Machine-learning estimates for real and hypothetical materials (not simulated directly).

We ran ML-r²SCAN on the platinum silicide/hafnium oxide interface (remark: a learned potential made the glass; this method failed a lab check) and found that its WF_eff is 4.15 eV.

When the LuIr/zirconia interface is calculated with ML-r²SCAN (remark: a learned potential made the glass; this method failed a lab check), the WF_eff is 3.70 eV.

We ran ML-r²SCAN on the crystalline V$_{3}$ZrN$_{4}$/zirconia interface (remark: a learned potential made the glass; this method failed a lab check) and found that its WF_eff is 3.66 eV.

When the crystalline MoBi/alumina interface, interfacial oxygen 7 nm⁻² is calculated with ML-r²SCAN (remark: a learned potential made the glass; this method failed a lab check), the WF_eff is 4.91 eV.

When the crystalline Ag$_{3}$Cu/hafnium oxide interface is calculated with ML-r²SCAN (remark: a learned potential made the glass; this method failed a lab check), the WF_eff is 4.27 eV.

When the Pd$_{3}$Ti/zirconia interface, interfacial oxygen 7 nm⁻² is calculated with ML-r²SCAN (remark: a learned potential made the glass; this method failed a lab check), the WF_eff is 4.99 eV.

When the Ni$_{3}$Hf/silica interface is calculated with ML-r²SCAN (remark: a learned potential made the glass; this method failed a lab check), the WF_eff is 4.13 eV.

When the La$_{3}$Ru/hafnium oxide interface, interfacial oxygen 7 nm⁻² is calculated with ML-r²SCAN (remark: a learned potential made the glass; this method failed a lab check), the WF_eff is 3.32 eV.

We ran ML-r²SCAN on the Os$_{3}$Mg/silica interface (remark: a learned potential made the glass; this method failed a lab check) and found that its WF_eff is 3.47 eV.

When the IrHf/alumina interface is calculated with ML-r²SCAN (remark: a learned potential made the glass; this method failed a lab check), the WF_eff is 3.89 eV.

When the TaTi/hafnium oxide interface is calculated with ML-r²SCAN (remark: a learned potential made the glass; this method failed a lab check), the WF_eff is 3.64 eV.

We ran ML-r²SCAN on Ru3W on amorphous Al2O3 (remark: a learned potential made the glass; this method failed a lab check) and found that its WF_eff is 4.43 eV.

We ran ML-r²SCAN on the crystalline NbAu/hafnium oxide interface, interfacial oxygen 2 nm⁻² (remark: a learned potential made the glass; this method failed a lab check) and found that its WF_eff is 4.19 eV.

When the BiNi/alumina interface, interfacial oxygen 4.5 nm⁻² is calculated with ML-r²SCAN (remark: a learned potential made the glass; this method failed a lab check), the WF_eff is 5.02 eV.

We ran ML-r²SCAN on the crystalline W$_{3}$Lu/hafnium oxide interface (remark: a learned potential made the glass; this method failed a lab check) and found that its WF_eff is 3.67 eV.

We ran ML-r²SCAN on the Be$_{3}$Al/alumina interface (remark: a learned potential made the glass; this method failed a lab check) and found that its WF_eff is 3.62 eV.